compound	method	electron barrier [eV]
Sn(100) on ZrSiO4(100) (zircon structure)	ML-r²SCAN+rVV10 with HSE06 band edges	1.87
Ga(010) on Hf-ended SrHfO3(101) (orthorhombic perovskite structure)	ML-r²SCAN+rVV10 with HSE06 band edges	2.44
LiCl(001) (rock salt type) with a Ni(001) overlayer	ML-r²SCAN+rVV10 with HSE06 band edges	3.56
SrF2(111) (fluorite type) with a Ta(110) overlayer	ML-r²SCAN+rVV10 with HSE06 band edges	2.54